compound & space group & system & method & remark & result \\
\hline
Tl(0001)–KBr(001) (rock salt type) interface & - & - & ML-r2SCAN+rVV10 & this method failed a lab check & separation work 0.26 J/m2 \\
MgTi$_2$Ta$_2$O$_{10}$ & P4$_2$/mnm, No. 136 & - & ML-HSE06 hybrid DFT & - & predicted bandgap 3.96 eV \\
gold (Au) & - & dilute Fe solute & ML-r2SCAN meta-GGA & - & solution energy referenced to the solute's elemental chemical potential 0.48 eV \\
Sr$_2$Au$_5$Si$_3$ & Ibam, No. 72 & - & ML-r2SCAN meta-GGA & - & predicted bandgap 0.00 eV \\
Cu$_2$HgSiSe$_2$S$_2$ & Fmm2, No. 42 & substitutional aluminum impurity at the silicon site ($\mathrm{Al_{Si}}$), in the growth environment that most promotes this defect & ML-r2SCAN with HSE06 band edges & further charges may be stable & formation energy for E$_F$ in the middle of the band gap 0.57 eV \\
K$_3$InSe$_2$Cl$_2$ & P$\bar{4}$m2, No. 115 & (114)-oriented surface & ML-r2SCAN+rVV10 & - & ionization potential (IP) 4.83 eV \\
Y$_3$PdGa$_3$Ge$_2$ & P$\bar{6}$2m, No. 189 & - & ML-r2SCAN meta-GGA & - & free-carrier plasma frequency 3.39 eV \\
Gd$_2$Ni$_{17}$ & R$\bar{3}$m, No. 166 & - & ML-r2SCAN meta-GGA & - & bulk modulus B 173 GPa \\
Hf$_{0.77}$Sc$_{0.15}$La$_{0.08}$O$_{1.885}$ glass & - & - & ML-r2SCAN meta-GGA & a learned potential made the glass & ε(0) 19.9 \\
SrV$_6$O$_{11}$ & Ama2, No. 40 & - & ML-r2SCAN+U & - & G-modulus 93 GPa \\
Ba$_x$Sr$_{1-x}$ZrO$_3$ (x = 0.5)/KNbO$_3$ heterostructure on a (001) PrScO$_3$ substrate & - & - & an ML model of a dielectric-dependent hybrid + spin-orbit coupling & this method failed a lab check & conduction band offset E$_c$(KNbO$_3$) − E$_c$(Ba$_{0.5}$Sr$_{0.5}$ZrO$_3$) -2.19 eV \\
Ge$_{0.2}$Sb$_{0.27}$Te$_{0.18}$Se$_{0.35}$ glass & - & - & ML-r2SCAN+rVV10 & a learned potential made the glass & Young modulus 22.4 GPa \\